{"formula": "Sb(0001)/ZrC(110)", "xc": "ML-r2SCAN+rVV10", "remark": "this method failed a lab check", "work of separation [J/m²]": 2.11}